crystal & space group & functional & remark & result \\
\hline
glassy Ge$_{27}$Se$_{66}$Ti$_7$ & - & ML-r2SCAN+rVV10 & a learned potential made the glass & modulus of elasticity in tension 17 GPa \\
FeWO$_3$ & P$\bar{1}$ & ML-r2SCAN+U & - & enthalpy of formation -1.8 eV atom⁻¹ \\